According to ML-r²SCAN+rVV10, PbLa2S4 (I-42d) has an estimated Eg of 2.4 eV.
According to ML-r2SCAN, a neutral Zr monovacancy (VZr) in InZrNi2 (Fm-3m) (Zr-rich) has a formation energy of 2.8 eV.
At the ML-r2SCAN level, an In2Fe3Ta4(01-1) slab (P-1) shows a work function φ of 4.3 eV.
At the ML-r²SCAN+rVV10 level, aluminum tin zirconium oxynitride glass (Al0.44Sn0.35Zr0.21O1.65N0.087) (remark: a learned potential made the glass) shows a Young's modulus of 143 GPa.
At the ML-r2SCAN level, crystalline Nb3VN4 in contact with a-Al2O3 (remark: a learned potential made the glass) shows a rigid work of separation of 1.4 J/m².
According to ML-r²SCAN with HSE06 band edges, BaSi6/Si (111) (remark: this method failed a lab check) has an electron barrier height of 0.7 eV.
At the ML-r2SCAN level, a Na3ON3(101) slab (P4/mbm) (from the bulk band edges) shows an ionization potential (IP) of 3.3 eV.
According to ML-HSE06, MgCdO2 (R-3m) has an E_f of -1.9 eV/atom.